These calculated values have been blurred a little, so none is exact

Crystal; System; Theory; Remark; Result
polar orthorhombic HfO2; C on the O sublattice as a nearest neighbour of the O monovacancy; approximate HSE06; "the host may rearrange around C_O–v_O(+6); C_O–v_O(+6) may not be converged"; position of the +6/+3 level above the VBM 2.34 eV
θ-Al2O3; nearest-neighbour pair of N on the O sublattice and a single Hf atom replacing Al; approximate HSE06; -; binding energy (positive if they attract) (between neutral defects) 3.48 eV